A machine-learned model estimated all of the following values to approximate the stated functional; they are not calculations or measurements. Some random noise has been added.

Within surrogate HSE06, the binding energy (positive if they attract) (between neutral defects) for the O-Ti pair (O_C–Ti_i) in 3C-SiC (F-43m, no. 216) comes to about 1.8 eV.
With exchange and correlation described by surrogate r2SCAN, the relaxed work of separation for Bi(0001) on bixbyite-type In2O3(110) with Zr at an areal density of 8.3 nm^-2 between them (remark: not checked against measurements) is about 1.3 J m⁻².
The surrogate HSE06 data give the interstitial-to-cluster binding energy for an extra Zn atom between lattice sites bound to a vacancy with two Se on neighbouring lattice sites in diamond cubic Si (Fd3̄m, No. 227) (remark: all defects neutral) as about 3.8 eV.
The short answer is that the surrogate HSE06 total binding energy (fully separated minus clustered, neutral charge states throughout) for a vacant site bordered by three Sn and one Zn in substitutional positions in diamond-cubic Ge (Fd-3m) is about 3.15 eV.
Checked the surrogate r2SCAN relaxed interfacial work of separation for an overlayer of Cr(110) on SrF2(111) with a sheet density of 6.1e14 F atoms per cm² at the buried interface (remark: not checked against measurements) and got 0.5 J m⁻².
The work of separation (relaxed, with the impurity staying on whichever surface gives the lower energy) for Cd(0001) bonded to baddeleyite-type HfO2(001) with 3.8 Cl atoms per square nanometre in between (remark: not checked against measurements), according to surrogate r2SCAN, is about 0.6 J m⁻².
Result for a niobium atom occupying a silicon lattice site next to a phosphorus atom occupying a silicon lattice site in zinc-blende Si₀.₅Ge₀.₅ (an ordered alloy), surrogate HSE06 level, binding energy (positive if they attract) (between neutral defects): 0.83 eV.
For the E_bind (positive if bound) for neutral pair from neutral constituents of Ru on Si's site next to Zn on Si's site in diamond cubic Si (Fd-3m), surrogate HSE06 yields 0.6 eV.
Question: For the Vac_Si-Bi_Ge complex in zinc-blende Si0.5Ge0.5 (ordered arrangement of the alloy atoms), what is the complex binding energy for neutral defects (energy cost of separating the pair) in surrogate HSE06? Answer: 2.1 eV.
Note on the Hf-Ta pair (HfW–TaW) in 2H-tungsten disulfide: association energy (> 0 is attractive) for neutral defects with surrogate HSE06 is 0.6 eV.
Estimated complex binding energy (neutral defects, isolated defects minus complex) for the S–Ni complex (SSi–NiSi) in zinc-blende SiGe (an ordered alloy) (surrogate HSE06): 1.5 eV.
